Calculated results with some random noise added

According to approximate HSE06, an extra, interstitial O atom beside F in place of one O atom in hexagonal La2O3 (P-3m1) (remark: the host may rearrange around F_O–O_i(-3)) has a binding energy with the Fermi level at the conduction band's bottom of 0.67 eV.

At the approximate r2SCAN level, the Zr interstitial [+2] in GaN (P63mc) (wurtzite) shows a migration barrier (within the (0 0 1) plane) of 1.26 eV.

According to approximate HSE06, the Au_Si-F_i complex in diamond cubic Si has a position of the +2/+1 level above the VBM of 0.33 eV.

At the approximate r2SCAN level, Sb interstitial [+1] in Sc2O3 (Ia-3) (bixbyite) shows a long-range migration barrier (in all three dimensions) of 2.32 eV.

At the approximate HSE06 level, a complex of Li substituting for Ga and Zn at a Ga site in β-Ga2O3 shows a -1/-2 level relative to the VBM of 2.3 eV.

At the approximate r2SCAN level, Ge atom at an interstitial site carrying total charge +2 in ZnSe (F-43m) (zinc-blende) shows an activation energy for migration (in all three dimensions) of 0.78 eV.

At the approximate r2SCAN level, F on O moving with a neighbouring V_O, q = +1 in MgO (Fm-3m) (rock-salt) (remark: At the highest saddle the closed shell isn't the lowest electronic state) shows a migration barrier (in all three dimensions) of 4.52 eV.

At the approximate HSE06 level, the Cu_Ga-Sn_Ga complex in zinc-blende GaAs shows a position of the 0/-1 level above the VBM of 0.7 eV.

According to approximate HSE06, the nearest-neighbour pair of a single B atom replacing Al and the Zr_Al substitutional defect in wurtzite AlN (P63mc) has an energy of the +1/0 transition above the valence band top of 4 eV.

According to approximate HSE06, a vacant Ge site and substitutional N on the Ge site side by side in alpha-Ge has a E(-1/-2) − E_VBM of 0.8 eV.

According to approximate HSE06, a missing O atom beside the Al vacancy in α-Al2O3 (remark: v_Al can rearrange into a lower defect) has an association energy for v_Al(-3) + v_O(+2) → v_Al–v_O(-1) of 3.76 eV.

At the approximate HSE06 level, Al on interstitial sites with charge +1 in quartz-type GeO2 shows a kinetic barrier to long-range diffusion (in all three dimensions) of 2.55 eV.

At the approximate HSE06 level, Ge on Si's site next to interstitial C in 4H-SiC shows a ε(+2/+1) above the valence band maximum of 1.26 eV.

According to approximate HSE06, the Al_Si-Y_Hf pair in HfSiO4 (I41/amd) has a complex binding energy, Al_Si(0) + Y_Hf(-1) → Al_Si–Y_Hf(-1) of 0.19 eV.

At the approximate HSE06 level, an interstitial Cu atom adjacent to N on the O sublattice in monoclinic HfO2 shows a binding energy (positive if they attract) (N_O(+2) + Cu_i(+2) → N_O–Cu_i(+4)) of -0.72 eV.

At the approximate HSE06 level, the Sn_Ga-W_In complex in InGaZnO4 (P2/m) (an ordered alloy) (remark: Sn_Ga–W_In(+4) can rearrange into a lower defect; Sn_Ga–W_In(+4) may not be converged; Sn_Ga–W_In(+3) can rearrange into a lower defect) shows a position of the +4/+3 level above the VBM of 1.44 eV.

According to approximate HSE06, a Hf_Zr substitution paired with substitutional Sc on the Zr sublattice in m-ZrO2 has a binding energy with pair and constituents neutral of -0.3 eV.

At the approximate HSE06 level, a complex of Al substituting for Si and P replacing a Si atom in zircon-type ZrSiO4 shows a transition level above valence band (0/-2) of 5.7 eV.

At the approximate HSE06 level, a complex of O occupying one N site and N substituting for B at nearest-neighbour separation in bulk hexagonal BN shows a charge-conserving binding energy for N_B(0) + O_N(0) → N_B–O_N(0) of 3.75 eV.

At the approximate HSE06 level, Ca substituting for La paired with a single H interstitial at nearest-neighbour distance in rhombohedral perovskite LaAlO3 shows a ε(+1/0) above the valence band maximum of -0.22 eV.

According to approximate r2SCAN, interstitially diffusing Al [+3] in GaP (zinc-blende) has an activation energy for migration (in all three dimensions) of 1.67 eV.

At the approximate HSE06 level, a complex of carbon on the oxygen site and hafnium on the silicon site in alpha-quartz SiO2 (P3221) (remark: C_O–Hf_Si(+3) has rearranged away from the named sites; C_O–Hf_Si(+3) may not be converged; C_O–Hf_Si(+2) may not be converged; the host may rearrange around C_O–Hf_Si(+2); the host may rearrange around C_O–Hf_Si(+3)) shows a +3/+2 level relative to the VBM of 1.68 eV.

At the approximate HSE06 level, the C_O substitutional defect in the first coordination shell of a single Ge atom replacing In in bixbyite In2O3 (remark: the host may rearrange around C_O–Ge_In(+5); C_O–Ge_In(+5) may not be converged; the host may rearrange around C_O(+4)) shows a binding energy (positive if they attract) (C_O(+4) + Ge_In(+1) → C_O–Ge_In(+5)) of -0.78 eV.

According to approximate HSE06, a vacant N site next to a H interstitial in orthorhombic Si2N2O (remark: v_N–H_i(0) can rearrange into a lower defect; v_N–H_i can rearrange into a lower defect) has a +2/0 thermodynamic level below the CBM of 5.2 eV.

At the approximate HSE06 level, the S_P-S_P pair in ZB InP shows a reaction energy gain for S_P(+1) + S_P(+1) → S_P–S_P(+2) of -0.11 eV.

At the approximate r2SCAN level, vacancy-mediated S_O (V_O partner) carrying total charge +2 in SnO (tetragonal) shows an activation energy for migration (within the (0 0 1) plane) of 0.97 eV.

At the approximate HSE06 level, the La_Zr substitutional defect with La substituting for Zr as its nearest neighbour in Hf0.5Zr0.5O2 in hafnia's polar orthorhombic form, with Hf and Zr in alternate (001) planes shows a binding energy (positive if they attract) (Fermi level at the conduction band's bottom) of -0.41 eV.

According to approximate HSE06, Hf(i) in the +2 charge state in bulk 2H-WSe2 (unpaired electrons: 2) (remark: r2SCAN's barrier changed by -0.15 eV from the smaller supercell to the larger, so it may not be converged in the cell's size) has a migration enthalpy (within the (0 0 1) plane) of 0.91 eV.

At the approximate HSE06 level, an aluminum atom occupying a carbon site paired with phosphorus replacing a carbon atom in diamond shows a binding energy of the +2 complex of -0.7 eV.

According to approximate HSE06, calcium migration by the interstitial mechanism in SnO2 (P42/mnm) (rutile, charge +2) has an energy barrier for diffusion (excluding formation) (along [0 0 1]) of 0.25 eV.

According to approximate HSE06, a vacant S site directly beside O substituting for S in bulk 2H-WS2 has a binding energy with pair and constituents neutral of -0.24 eV.